About these data: all values are estimated by a machine-learned model of the named method and are neither calculated nor measured. Some random noise has been added.

Using estimated HSE06, we find that the binding energy (cost of moving the two defects far apart, all species neutral) for a pair of adjacent defects in germanium comprising a single N interstitial and one Li atom in place of a host Ge atom is about 2.5 eV.
Based on estimated r2SCAN, the segregation energy per atom (most stable interface position minus a position inside the semiconductor) for Mo at an interstitial site at the Zr5Ge3/Si(001) interface (remark: an idealized interface) is estimated at about -2.9 eV.
Q: What is the estimated r2SCAN interfacial work of separation (both surfaces relaxed, impurity retained by the one that binds it more strongly) for B-type pentoxide-type Ta2O5(100) covered first with 11.2 atoms of B per square nanometre and then with Co(0001) (remark: not checked against measurements)? A: 1.5 J/m2.
Q: What is the estimated HSE06 neutral-interstitial binding energy for the Ta interstitial trapped by the dopant-decorated vacancy Be3V in silicon? A: about 2.3 eV.
For zinc-blende BAs with an extra H atom between lattice sites sitting right next to N at an interstitial site, we find the estimated HSE06 complex binding energy (sum of the two neutral formation energies minus that of the neutral pair) to be about 3.1 eV.
[estimated HSE06] The binding energy (energy released when two neutral defects form a neutral pair) for a defect pair in SiGe (F-43m) with an interstitial S atom next to Ni at an interstitial site is 1.39 eV.
For a layer of Au(001) on a substrate of rutile-type SnO2(100) with F at 0.45 monolayer coverage sandwiched between them (remark: this method failed a lab check: a work of adhesion's change between two substrates), we find the estimated r2SCAN+rVV10 impurity-modified work of separation to be about 2.0 J/m².
The neutral-interstitial binding energy that estimated HSE06 assigns to an extra Nb atom between lattice sites added to the In2V cluster in silicon is 1.9 eV.
According to estimated HSE06, the defect-pair binding energy (all species neutral, positive for attraction) for Na at a site normally held by Ge directly beside interstitial Al in SiGe (F-43m) equals about 4.6 eV.
The predicted segregation energy (final minus initial energy as the dopant leaves the semiconductor interior for the best interface site) for Au2Ga (relaxed from COD 1510410) on Ge(001) with the O_i defect at the interface (remark: an idealized interface), using estimated r2SCAN, is -0.57 eV.
Next is the Ir(111)/B-type pentoxide-type Ta2O5(111) boundary decorated with 4.0e14 Cl atoms per square centimetre (remark: this method failed a lab check: a work of adhesion's change between two substrates), where estimated r2SCAN+rVV10 puts the work of separation (relaxed, with the impurity staying on whichever surface gives the lower energy) at 0.4 J/m2.
